Machine-learning estimates, not calculations

Calculations on Nb on the Al site beside Cl at an O site in θ-Al2O3 with ML-predicted HSE06 yield a complex binding energy, Cl_O(+1) + Nb_Al(-1) → Cl_O–Nb_Al(0) of 1.27 eV. Calculations on a complex of Al on the Hf site and Be substituting for Hf in monoclinic HfO2 with ML-estimated HSE06 yield a binding energy of the complex formed via Al_Hf(0) + Be_Hf(+1) → Al_Hf–Be_Hf(+1) of 1.39 eV. With ML-estimated HSE06, we obtain for Pd on Si's site next to Re on Si's site in silicon a fixed-charge binding energy (q = +2) of 1.21 eV. With surrogate HSE06, we obtain for the first-neighbour pair formed by the C monovacancy and the As_Si substitutional defect in 3C-SiC a binding energy (positive if they attract) (As_Si(+1) + v_C(+2) → As_Si–v_C(+3)) of -0.4 eV. With ML-predicted HSE06, we obtain for an extra, interstitial Cr atom paired with an extra, interstitial Na atom in C in Fd-3m a complex binding energy for total charge +3 of -1.29 eV. With estimated HSE06, we obtain for the 1NN complex of Sc substituting for Hf with one In atom in place of a host Hf atom in HfZrO4 in Pc (an ordered alloy) an energy released by the reaction In_Hf(-1) + Sc_Hf(-1) → In_Hf–Sc_Hf(-2) of -0.13 eV. Calculations on the K_In-V_O complex in bixbyite In2O3 in Ia-3 with estimated HSE06 yield a stabilization energy of the pair in K_In(-2) + v_O(+2) → K_In–v_O(0) of 2.24 eV. With surrogate HSE06, we obtain for the S_O-V_O pair in rhombohedral LaAlO3 an energy lowering upon pairing, S_O(0) + v_O(0) → S_O–v_O(0) of 0.26 eV. With surrogate HSE06, we obtain for the nearest-neighbour configuration of one Y atom in place of a host Ti atom and the Lu_Ti substitutional defect in rutile (TiO2) a binding energy with the Fermi level at mid-gap of -0.13 eV. With ML-estimated HSE06, we obtain for the As_Al-In_Al pair in wurtzite AlN an energy lowering upon pairing, As_Al(0) + In_Al(0) → As_Al–In_Al(0) of 0.12 eV. Calculations on a Li_i interstitial beside interstitial chromium in zincite (ZnO) with ML-HSE06 yield a reaction energy gain for Cr_i(0) + Li_i(+1) → Cr_i–Li_i(+1) of 0.27 eV. Calculations on As on In's site next to Cd on In's site in zinc-blende InP in F-43m with estimated HSE06 yield a binding energy (positive if they attract) (As_In(+2) + Cd_In(-1) → As_In–Cd_In(+1)) of 0.65 eV. Calculations on a complex of an extra C atom between lattice sites and substitutional Ga on the O site at nearest-neighbour separation in α-quartz SiO2 with ML-predicted HSE06 yield a binding energy (positive if they attract) (Fermi level at the valence band's top) of -1.36 eV. With ML-predicted HSE06, we obtain for Be at a site normally held by Y and one La atom in place of a host Y atom on neighbouring sites in C-type Y2O3 a binding energy with pair and constituents neutral of 0.37 eV. With surrogate HSE06, we obtain for Li on Mg's site next to Sn on Mg's site in MgO in Fm-3m a pair binding energy (Li_Mg(-1) + Sn_Mg(+2) → Li_Mg–Sn_Mg(+1)) of 0.97 eV. With estimated HSE06, we obtain for a complex of arsenic on the zirconium site and titanium substituting for zirconium in baddeleyite (ZrO2) a binding energy of the -4 complex of -0.21 eV.